Surrogate-model predictions

compound; functional; remark; work of separation [J/m2]
hexagonal La10Si8O3 (10-10)/orthorhombic BaPdS2 (010) stack; surrogate r2SCAN+rVV10; this method failed a lab check: work of separation; 1.4
rhombohedral PtTe (0001)/cementite-type Cr3C (001) stack; surrogate r2SCAN+rVV10; -; 2.5